ML estimates for real and hypothetical materials (not simulated directly)

According to an ML model of a learned potential, a-Si₀.₄₇Y₀.₂₉Sc₀.₂₄O₁.₇₃₅ has a density of 3.55 g/cm³.
At the ML model of a learned potential level, amorphous Al54Si43Ti3 oxide shows a density of 2.54 g/cm³.
According to an ML model of a learned potential, a-Ge₀.₂₃As₀.₂₈Te₀.₄₉ has a density of 5.15 g/cm³.
At the ML model of a learned potential level, a-Mg₀.₅₂Al₀.₃₇Si₀.₁₁O₁.₂₉₅ shows a density of 2.84 g/cm³.
According to an ML model of a learned potential, amorphous lanthanum silicon oxynitride (Si/(La+Si) = 0.45, N/(N+O) = 0.12) has a density of 4.91 g/cm³.
At the ML model of a learned potential level, amorphous silicon tantalum oxynitride (Ta/(Si+Ta) = 0.15, N/(N+O) = 0.09) shows a density of 3.06 g/cm³.
At the ML model of a learned potential level, amorphous silicon strontium yttrium oxynitride (Sr/(Si+Sr+Y) = 0.29, Y/(Si+Sr+Y) = 0.29, N/(N+O) = 0.27) shows a density of 4.04 g/cm³.
At the ML model of a learned potential level, amorphous silicon yttrium oxynitride (Y/(Si+Y) = 0.36, N/(N+O) = 0.13) shows a density of 3.49 g/cm³.